Estimates from a network trained on simulations for materials that may not exist

Formula; Space group; System; Functional; Remark; Result
Ba4Ge19Zn4; I-43m, No. 217; P_Ge defect; an ML model of the study of a defect (r2SCAN, against HSE06's band edges); further charges may be stable; ΔH_f of the defect at E_F = E_VBM + E_g/2 in its most favorable growth limit 0.18 eV
LaPd5 contact to Si(111), with S segregated at the interface; -; -; ML-r2SCAN; -; interfacial energy γ -1.20 J/m²
bilayer RhGeTe3; -; -; ML-r2SCAN+rVV10; this method failed a lab check; work of separation 0.373 J/m²
GaGe3KO8; P-1, No. 2; -; ML-r2SCAN; -; isotope-pure κ_ph at T = 300 K, averaged over directions (BTE, r2SCAN) 1.71 W m⁻¹ K⁻¹
amorphous SiO2/HfO2 stack with an oxide layer whose cations are 75% titanium and 25% tungsten; -; -; ML-r2SCAN; "a learned potential made the glass; this method failed a lab check; the HfO2 is largely crystalline"; Vth change -0.150 V
Hf0.5Ta0.22La0.18Sc0.1O1.97 glass; -; -; ML-r2SCAN+rVV10; a learned potential made the glass; E-modulus 120 GPa
hexagonal NdGa2(0001)/orthorhombic SrCO3(101) interface; -; -; ML-r2SCAN+rVV10; this method failed a lab check; work of separation 0.84 J/m²
PtAg2; Imma; -; ML-PBEsol; -; estimated band gap 0.00 eV
Ga0.09Si0.31Se0.6 glass; -; -; ML-r2SCAN+rVV10; a learned potential made the glass; formation energy relative to the pure elements -0.38 eV/atom
(201) AlAu2Ho2 surface; P4/mbm, No. 127; -; an ML model of the study of adsorption in HSE06+D4 (starting from r2SCAN's structures); -; HSE06+D4 adsorption energy of nitrogen -1.73 eV
Al20CaV2; I4/mmm, No. 139; -; ML-r2SCAN; without LO-TO splitting; highest optical phonon frequency at Γ 418 cm-1
(041) Co2MgY2 surface; C2/c, No. 15; -; ML-r2SCAN; -; work function Φ 3.30 eV
Br10F3Pb2RhSr3; Pbcm, No. 57; -; ML-r2SCAN; without LO-TO splitting; highest optical phonon frequency at Γ 367 cm-1
Au3NaO4; C2/m, No. 12; -; ML-r2SCAN; -; ΔH_f -0.46 eV/atom
K2Y6Te9; P2/m; -; ML-r2SCAN+rVV10; -; estimated band gap 0.00 eV
gold (Au); Fm-3m, No. 225; iron dissolved at low concentration; ML-r2SCAN; -; enthalpy of solution from the pure element 0.48 eV
CuDy3S7Si; P63, No. 173; -; ML-HSE06; 4f levels left out; estimated band gap 2.77 eV
Ge8Mg7O24; I4122, No. 98; -; ML-r2SCAN; -; electronic dielectric constant 3.22
InCu12AgAs5Au5; Cmmm; -; ML-r2SCAN; -; Drude plasma frequency 4.28 eV
Cs2In4Te7; P-31m; (11-20) surface; ML-r2SCAN; -; ionization energy 4.99 eV
AsFSrZn; P4/nmm, No. 129; As_F defect; ML-HSE06; further charges may be stable; (0/+) CTL above the VBM 0.56 eV
cuprous aluminate (CuAlO2); R-3m, No. 166; In_Al defect; ML-DD-RSH-CAM; further charges may be stable; (-/0) CTL above the VBM 3.92 eV
ReTcO4; P-1; -; ML-vdW-DF-cx; -; ΔH_f -1.57 eV/atom
LiGd2ScTa3Ni3O18; P-1; -; ML-r2SCAN+U; -; electron band mass 3.1 m0
MgZnO (25% Mg)/GaN interface on Mg0.3125Zn0.6875O(0001); -; -; ML-HSE06+SOC; this method failed a lab check; valence band offset ΔE_v (positive if lower in GaN) -0.19 eV
amorphous Fe61Al21Ge11Zr7 oxide; -; -; ML-r2SCAN; a learned potential made the glass; low-frequency dielectric constant 13.0
GeRu2; Pnma, No. 62; -; ML-r2SCAN; -; resistivity ρ at 300 K 44.0 μΩ cm
RbK2LiSc4O8; R-3m; -; ML-HSE06; -; ΔH_f -2.91 eV/atom
(107) HfSb2SeSi3Te surface; I4/mmm, No. 139; -; ML-r2SCAN+rVV10; -; surface energy 0.71 J/m²
Si0.67Ti0.2B0.13O1.935 glass; -; -; ML-r2SCAN+rVV10; a learned potential made the glass; formation energy relative to the pure elements -2.97 eV/atom
Tl3Ca2PaS6; C2/m; S vacancy; ML-r2SCAN with HSE06 band edges; further charges may be stable; (0/+) CTL above the VBM 1.63 eV
Co2PdRh5; Pbam, No. 55; -; ML-r2SCAN; -; Drude plasma frequency 5.13 eV